In place of calculations or measurements, all entries below give a machine-learned model's estimate of what the named method would yield. Some random noise has been added.

Checked the estimated r²SCAN+rVV10 relaxed work of separation for an interface holding 11.0 atoms of B per square nanometre between Sr(001) and BaO-ended cubic perovskite-structured BaZrO3(001) (remark: this method failed a lab check: a work of adhesion's change between two substrates) and got 0.77 J/m2.
Applied to a film of Cu(001) on V-ended 211 MAX-structured V2AlC(0001) with 6.0 S atoms per square nanometre at the interface (remark: this method has passed no lab check, and failed one on pairs that react), estimated r²SCAN+rVV10 gives the separation energy per unit area (after relaxation, impurity kept on the side that minimizes the energy) as 1.2 J/m2.
In estimated r²SCAN+rVV10, the relaxed work of adhesion associated with In(101) on wurtzite-structured ZnO(10-10) with 1.08 ML of O trapped beneath the film (remark: this method failed a lab check: a work of adhesion's change between two substrates) is 1.5 J/m2.
In the case of the Al(111)/B-ended aluminium diboride-structured TaB2(0001) interface after the addition of Mg at an areal density of 12.1 nm^-2 (remark: this method has passed no lab check, and failed one on pairs that react), the interfacial work of separation (both surfaces relaxed, impurity retained by the one that binds it more strongly) from estimated r²SCAN+rVV10 is about 2.2 J/m2.
The estimated r²SCAN relaxed work of adhesion for Al(001) in contact with TiSi2(001) (C49 type) across an interface containing a sheet density of 4.2e14 Cl atoms per cm² (remark: not checked against measurements) is 0.5 J/m2.
Estimated r²SCAN work of separation after relaxation for an overlayer of Ir(001) on rutile-structured RuO2(110) with O at a dose of 8.9e14 cm^-2 at the buried interface (remark: not checked against measurements): 0.5 J/m2.
